1. ScB₅ (Cmmm): ML-DFT-r2SCAN plasma frequency 4.32 eV
2. Sn (tin) (P6₃/mmc), single nickel impurity atom: ML-DFT-r2SCAN heat of solution from its element 1.09 eV
3. orthorhombic CuSe₂(101) contact on cubic ZnGa₂O₄(110): ML-r2SCAN+rVV10 with HSE06 band edges (remark: this method failed a lab check) electron barrier 1.41 eV
4. Cs₂Se₅ (Cc), V_Se center: ML-r2SCAN+rVV10 with HSE06 band edges (remark: further charges may be stable) transition level above valence band (0/-1) 1.49 eV
5. Rb₂P₃S₄ (Fddd): ML-DFT-r2SCAN (remark: without LO-TO splitting) top optical phonon 583 cm⁻¹
6. Rb3TaNb2P3Se22 (P21/c), (001) surface: ML-r2SCAN+rVV10 ionization potential 4.79 eV
7. Y₃Co₂Ge₇ (Cmmm): ML-DFT-r2SCAN predicted band gap 0.00 eV
8. AgNbO₃/LaScO₃ interface, coherently strained to (001)-oriented Ba₀.₅Sr₀.₅HfO₃: an ML model of a dielectric-dependent hybrid+SOC (remark: this method failed a lab check) hole barrier from the first layer into the second 0.84 eV